Output of a DFT surrogate (not calculations):

| crystal | symmetry | method | predicted E$_g$ [eV] |
|---|---|---|---|
| tetragonal Zn$_5$ZrHf$_4$ | P4/mmm | ML-r²SCAN | 0.00 |